Machine-learning estimates, not calculations

## film of CoAl(110) [Pm-3m] on TaRu(110) [P4/mmm]
surrogate r²SCAN+rVV10 results
ideal work of separation: 4.59 J/m²

## film of PdGa(100) [P213] on PbSe(100) [Fm-3m]
surrogate r²SCAN+rVV10 results
remark: this method failed a lab check: work of separation
ideal work of separation: 0.94 J/m²

## P63/mmc Ti2GaN(0001) on Pa-3 PdAs2(100)
surrogate r²SCAN+rVV10 results
ideal work of separation: 3.83 J/m²

## film of Ti5Si3(10-10) [P63/mcm] on K2S3(100) [Cmc21]
surrogate r²SCAN+rVV10 results
remark: this method failed a lab check: work of separation
ideal work of separation: 3.05 J/m²

## film of Cu3Al(100) [Pmmn] on TaNi3(010) [Pmmn]
surrogate r²SCAN+rVV10 results
ideal work of separation: 3.98 J/m²

## film of BaNbO3(110) [Pm-3m] on Cu2S(101) [P43212]
surrogate r²SCAN+rVV10 results
remark: this method failed a lab check: work of separation
ideal work of separation: 1.21 J/m²

## film of Gd2BiO2(001) [I4/mmm] on Mo3B2(100) [P4/mbm]
surrogate r²SCAN+rVV10 results
ideal work of separation: 3.22 J/m²

## film of Pd(110) [Fm-3m] on RbBr(110) [Fm-3m]
surrogate r²SCAN+rVV10 results
remark: this method failed a lab check: work of separation
ideal work of separation: 0.71 J/m²

## film of Mo2N(100) [I41/amd] on ErAs(100) [Fm-3m]
surrogate r²SCAN+rVV10 results
ideal work of separation: 2.27 J/m²

## film of NiSi3P4(100) [I-42m] on CdP2(100) [Pna21]
surrogate r²SCAN+rVV10 results
ideal work of separation: 0.8 J/m²

## film of TaRu(101) [P4/mmm] on KLaTe2(11-20) [R-3m]
surrogate r²SCAN+rVV10 results
remark: this method failed a lab check: work of separation
ideal work of separation: 1.31 J/m²

## Fm-3m Ac(110) on Fm-3m BaSe(100)
surrogate r²SCAN+rVV10 results
remark: this method failed a lab check: work of separation
ideal work of separation: 0.6 J/m²

## film of Mo2C(010) [Pbcn] on LuMg(111) [Pm-3m]
surrogate r²SCAN+rVV10 results
ideal work of separation: 3.98 J/m²

## film of PtSn2(110) [Fm-3m] on YH2(111) [Fm-3m]
surrogate r²SCAN+rVV10 results
ideal work of separation: 1.49 J/m²

## film of AlAs(110) [F-43m] on Li2Te(110) [Fm-3m]
surrogate r²SCAN+rVV10 results
ideal work of separation: 0.35 J/m²

## film of NaMgF3(001) [Pnma] on GdGaO3(100) [Pnma]
surrogate r²SCAN+rVV10 results
ideal work of separation: 2.28 J/m²

## CoAl(110) on NaF(001) (rock salt structure)
surrogate r²SCAN+rVV10 results
remark: this method failed a lab check: a work of adhesion's change between two substrates
ideal work of separation: 0.37 J/m²

## film of TiGe2(111) [Fddd] on CaGa2As2(10-14) [R-3m]
surrogate r²SCAN+rVV10 results
remark: this method failed a lab check: work of separation
ideal work of separation: 0.87 J/m²

## film of Ti5Te4(100) [I4/m] on ZrSiS(001) [P4/nmm]
surrogate r²SCAN+rVV10 results
ideal work of separation: 0.28 J/m²

## P4/mmm TiAlN2(110) [rock salt (100)] on F-43m SiC(110)
surrogate r²SCAN+rVV10 results
remark: this method failed a lab check: work of separation
ideal work of separation: 2.01 J/m²

## film of LiTl(111) [Pm-3m] on Sb(0001) [R-3m]
surrogate r²SCAN+rVV10 results
ideal work of separation: 0.72 J/m²

## film of TbZn(111) [Pm-3m] on CaCd2P2(0001) [P-3m1]
surrogate r²SCAN+rVV10 results
remark: this method failed a lab check: work of separation
ideal work of separation: 1.84 J/m²

## C2/m Pt3Si(110) on I4/mmm Na2HgO2(110)
surrogate r²SCAN+rVV10 results
remark: this method failed a lab check: work of separation
ideal work of separation: 1.19 J/m²

## film of ScAlO3(110) [Pnma] on Ca2Si(100) [Pnma]
surrogate r²SCAN+rVV10 results
ideal work of separation: 1.63 J/m²

## Fm-3m HgF2(111) on P63mc InN(10-10)
surrogate r²SCAN+rVV10 results
ideal work of separation: 1.92 J/m²

## Fm-3m Al(110) on Ibam Ba2ZnSb2(010)
surrogate r²SCAN+rVV10 results
remark: this method failed a lab check: work of separation
ideal work of separation: 0.75 J/m²

## Fe(110) on Ti2N(111) (anti-rutile structure)
surrogate r²SCAN+rVV10 results
remark: this method has passed no lab check, and failed one on pairs that react
ideal work of separation: 3.59 J/m²

## film of Pt(111) [Fm-3m] on Rh2P(111) [Fm-3m]
surrogate r²SCAN+rVV10 results
ideal work of separation: 3.19 J/m²

## film of CrO2(110) [P42/mnm] on CuSbS2(001) [Pnma]
surrogate r²SCAN+rVV10 results
remark: this method failed a lab check: work of separation
ideal work of separation: 1.03 J/m²

## film of MnPt(101) [P4/mmm] on ZnPtF6(01-12) [R-3]
surrogate r²SCAN+rVV10 results
remark: this method failed a lab check: work of separation
ideal work of separation: 1.92 J/m²

## film of Si2N2O(110) [Cmc21] on KAlF4(001) [P4/mbm]
surrogate r²SCAN+rVV10 results
ideal work of separation: 1.12 J/m²

## film of Ti6Ge5(010) [Ibam] on Cs2S3(010) [Cmc21]
surrogate r²SCAN+rVV10 results
remark: this method failed a lab check: work of separation
ideal work of separation: 0.79 J/m²